Machine-learning estimates, not calculations

crystal; system; method; remark; transition level above valence band (+4/+2) [eV]
rutile (TiO2); manganese in place of one titanium atom paired with a N_i interstitial; ML-HSE06; shallow levels aren't counted; 0.68